Mg₃Pr₂SeS₃O₁₄ (P-3m1) was studied in ML-r²SCAN (remark: 4f levels left out), where its rate of change of the band gap with pressure equals 18 meV/GPa.